Cd4RuICl9 (P-1)
functional: ML-HSE06
predicted E$_{g}$: 2.67 eV

In$_{0.0625}$Al$_{0.1875}$Ga$_{0.75}$As$_{0.1875}$Sb$_{0.8125}$/InSb$_{0.5}$P$_{0.5}$ heterostructure, pseudomorphic on GaSb(001)
functional: ML-HSE06 + SOC
remark: this method failed a lab check
conduction band offset (InP$_{0.5}$Sb$_{0.5}$ relative to In$_{0.0625}$Al$_{0.1875}$Ga$_{0.75}$As$_{0.1875}$Sb$_{0.8125}$): -0.32 eV

CuBO2 (I-42d), Ir on Cu's site
functional: ML-DD-RSH-CAM
remark: further charges may be stable
(1+/0) thermodynamic transition level above the valence band edge: 2.74 eV

orthorhombic Ba$_{3}$Al$_{2}$F$_{12}$ (Pnnm), substitutional oxygen on the fluorine site
functional: ML-HSE06
remark: further charges may be stable
(1+/0) thermodynamic transition level above the valence band edge: 1.34 eV

Au(100) (Fm-3m)/MoTe$_{2}$(0001) (P6$_{3}$/mmc) Schottky contact
functional: ML-r2SCAN+rVV10 with HSE06 band edges
remark: this method failed a lab check
φ$_{Bn}$: 0.43 eV

a-In$_{16}$As$_{24}$Se$_{60}$ (at.%)
functional: ML-r2SCAN
remark: a learned potential made the glass
ε$_{s}$: 15.6

SiB$_{3}$(010) (Imma)/Zn$_{3}$Mo$_{2}$O$_{9}$(001) (P2$_{1}$/m) interface
functional: ML-r2SCAN+rVV10 with HSE06 band edges
valence band offset (SiB$_{3}$ relative to Zn$_{3}$Mo$_{2}$O$_{9}$): 2.04 eV

SiO$_{2}$/HfO$_{2}$ (amorphous, oxide dipole layer with La/Tl = 50/50)
functional: ML-r2SCAN
remark: a learned potential made the glass; this method failed a lab check; the HfO2 is largely crystalline
threshold voltage shift: -0.916 V

Zr6RhBi2 (P-62m), (11-20) surface
functional: ML-r2SCAN
surface energy σ: 1.43 J/m2

Zr6Mn2Fe2CoSb4Pt3 (P4/m)
functional: ML-r2SCAN
formation enthalpy: -0.69 eV/atom

Os(0001)/SrF$_{2}$(110) stack
functional: ML-r2SCAN+rVV10 with HSE06 band edges
φ$_{Bn}$: 4.16 eV

triclinic Tl$_{2}$Cu$_{3}$(SeO$_{3}$)$_{6}$ (P-1)
functional: ML-r2SCAN
electron effective mass m*: 10.1 m₀

W$_{3}$V deposited on amorphous HfO$_{2}$
functional: ML-r2SCAN
remark: a learned potential made the glass; this method failed a lab check
effective work function: 3.83 eV

CuMgP2O7 (P21/c), (100) surface
functional: ML-r2SCAN+rVV10
IP: 7.13 eV

Al0.125Ga0.875As0.375P0.625/ZnTe on Hg0.625Mg0.375Se(001)
functional: ML-HSE06 + SOC
remark: this method failed a lab check
valence band offset (Al$_{0.125}$Ga$_{0.875}$As$_{0.375}$P$_{0.625}$ relative to ZnTe): 0.17 eV

orthorhombic ScAuAl (100) (Pnma)
functional: ML-r2SCAN
surface energy σ: 1.51 J/m2